Machine-learning estimates, not calculations

## CaF2-type NiSi2(111)/MgCu2-type ScNi2(110) junction
ML-r²SCAN+rVV10 results
work of separation: 4.24 J/m²

## Fd-3m LaRu2(111) on P213 PdGa(110)
ML-r²SCAN+rVV10 results
work of separation: 3 J/m²

## C2/m TiO(20-1) on Cmme Pb2OClF(010)
ML-r²SCAN+rVV10 results
remark: this method failed a lab check: work of separation
work of separation: 0.55 J/m²

## cubic KCl(100)/cubic BaF2(111) junction
ML-r²SCAN+rVV10 results
work of separation: 0.24 J/m²